Machine-learning estimates, not calculations

compound, method, remark, interfacial work of separation [J/m2]
Al(111) on top of LiCl(100), ML-estimated r2SCAN+rVV10, this method failed a lab check: work of separation, 0.27